Estimates, from a fitted model

Columns: ML-estimated resistivity ρ [μΩ cm]; ML-estimated volume per atom [Å^3]; ML-estimated thermal conductivity [W/mK]; ML-estimated modulus of elasticity [GPa]; ML-estimated bulk modulus [GPa]
DyFe2Si0.6Ge1.4, 200 15.96 7.8 155 113
cobalt digermanide (CoGe2), 24 14.39 33.5 176 143
Fe6 Ga11 Nb10 Ni3, 100 14.71 6.6 218 175
Ce5 Pt2, 240 28.8 1.02 44.0 40.5
Cu1 Ge1 Pr1, 110 21.0 9.3 115 84
Er2 Mg2 Rh1, 44 23.2 18.2 68 63
Na1.8Ru0.36Mo5.64Se6, 150 21.2 1.53 52 43.3
Ca3Al, 53 33.4 4.96 37.1 28.9